{"formula": "Y3Ni7P4", "sg": "C2/m", "xc": "ML-DFT (r2SCAN)", "Fermi velocity v_F (rms) [×10⁵ m/s]": 2.23}
{"formula": "YCuGa2Al", "sg": "I-4m2, tetragonal", "xc": "ML-DFT (r2SCAN)", "average speed of sound [km/s]": 3.60}
{"formula": "Sc6PdGe2", "sg": "P-62m", "xc": "ML-DFT (r2SCAN)", "ε″ (interband, 0.75 eV)": 35.6}
{"formula": "Ca3Cu3W2O11", "sg": "I-42d", "xc": "ML-DFT (r2SCAN)", "width of the hyperbolic region [eV]": 0.141}
{"formula": "Cd4PtZr3O12", "sg": "P-1, triclinic", "xc": "ML-DFT (r2SCAN)", "electron Fröhlich coupling constant": 1.83}
{"formula": "AgScGeS4", "sg": "I-4", "xc": "ML-r2SCAN+rVV10 and r2SCAN", "largest piezoelectric energy harvesting (PEH) figure of merit [GPa]": 1.15}
{"formula": "MnGe2Po6", "sg": "C2/m, monoclinic", "xc": "ML-r2SCAN+rVV10", "ρ × λ (best axis) [×10⁻¹⁶ Ω m²]": 30.3}
{"formula": "Li4Mg(NH2)6", "sg": "C2221, orthorhombic", "xc": "ML-r2SCAN shifted to the HSE06 gap", "c-axis refractive index at 589 nm": 1.61}